Surrogate-model predictions (not calculations):

Calculations on α-FeSi2 on top of 6H-SiC(000-1) with ML-r²SCAN yield a specific interface energy γi of 1.5 J m-2. Calculations on SrSi on top of CdSe(000-1) with ML-r²SCAN yield a specific interface energy γi of -1.8 J m-2.